Machine-learning estimates, not calculations

With ML-predicted HSE06, we obtain for a vacancy–O defect pair (V_Hf–O_Hf) in monoclinic HfO₂ (P2₁/c, No. 14) a binding energy E_b (positive means attraction) for (O_Hf–V_Hf)⁻⁵ from O_Hf⁻¹ + V_Hf⁻⁴ of 0.3 eV. Calculations on a F–Cl defect pair (Fᵢ–Clᵢ) in monoclinic ZrO₂ with ML-estimated HSE06 (remark: shallow levels aren't counted) yield an E_CBM - E(+1/0) of 3.67 eV. Calculations on Fe on C's site next to interstitial N in 3C-SiC (F-43m) with ML-HSE06 yield a binding energy E_b (positive means attraction) for neutral defects of 1.13 eV. Calculations on vacancy-assisted diffusion of substitutional As on O sites in corundum Al₂O₃ (1- charge state) with ML-estimated r2SCAN yield a migration barrier of 4.79 eV.